Rough figures, taken from calculations and perturbed at random.

Question: For the titanium disulfide/1L-MoSi2N4 junction, what is the rigid work of separation in approximate r2SCAN+rVV10? Answer: 0.6 J/m².
Checked the approximate r²SCAN unrelaxed work of adhesion for the interface between HfPd and a-HfSiO4 (remark: a learned potential made the glass) and got 2.18 J/m².
Evaluating the unrelaxed work of adhesion for the interface between crystalline Ta3VN4 and a-ZrO2, with 4.5 interfacial O atoms per nm² (remark: a learned potential made the glass) with approximate r²SCAN gives about 4.94 J/m².
This section concerns the interface between crystalline Nb3VN4 and a-ZrO2, with 2 interfacial O atoms per nm² (remark: a learned potential made the glass), whose unrelaxed work of adhesion in approximate r²SCAN is 3.34 J/m².
The approximate r2SCAN+rVV10 prediction for the rigid work of separation of the rhenium (0001)/1L-SnS junction (remark: the sheet didn't stay whole) is 3.42 J/m².
